formula	functional	remark	work of separation [J/m²]
hexagonal PtSb (101̄0)/orthorhombic AlInN₂ (100) [wurtzite (11-20)] interface	ML-r2SCAN+rVV10	this method failed a lab check	1.36
orthorhombic aluminum tantalate (010)/wurtzite-derived Zn₂PN₃ (100) interface	ML-r2SCAN+rVV10	this method failed a lab check	2.07
trigonal tellurium (101̄0)/trigonal selenium (101̄0) interface	ML-r2SCAN+rVV10	this method failed a lab check	0.24
rhombohedral NaErS₂ (0001)/fcc copper (111) interface	ML-r2SCAN+rVV10	this method failed a lab check	0.49
D019 trititanium aluminide (202̄1)/cubic scandium monoselenide (100) interface	ML-r2SCAN+rVV10	this method failed a lab check	2.06
cubic rubidium hydride (100)/cubic indium phosphide (100) interface	ML-r2SCAN+rVV10	this method failed a lab check	0.89
hexagonal Nb₄AlC₃ (0001)/hexagonal thulium (0001) interface	ML-r2SCAN+rVV10	this method failed a lab check	3.47
CsCl-type PrMg (110)/orthorhombic antimony selenide (100) interface	ML-r2SCAN+rVV10	this method failed a lab check	2.34
orthorhombic AlInN₂ (100) [wurtzite (11-20)]/cubic indium oxide (100) interface	ML-r2SCAN+rVV10	this method failed a lab check	2.16
cubic sodium bromide (100)/rhombohedral barium hexafluorogermanate (011̄2) interface	ML-r2SCAN+rVV10	this method failed a lab check	0.32
cubic AuZn (100)/monoclinic Pt₅Se₄ (001) interface	ML-r2SCAN+rVV10	this method failed a lab check	1.69
rhombohedral calcium cyanamide (112̄0)/tetragonal barium peroxide (110) interface	ML-r2SCAN+rVV10	this method failed a lab check	0.74
tetragonal ditantalum silicide (101)/hexagonal aluminum nitride (101̄0) interface	ML-r2SCAN+rVV10	this method failed a lab check	2.61
Cu3Au-type VIr₃ (111)/trigonal Sb₂Te (0001) interface	ML-r2SCAN+rVV10	this method failed a lab check	1.96
hexagonal magnesium (0001)/tetragonal PZT 50/50 (110) [perovskite (100)] interface	ML-r2SCAN+rVV10	this method failed a lab check	1.10
Im-3m Ra(110) on R-3m Sb(0001)	ML-r2SCAN+rVV10	this method failed a lab check	1.06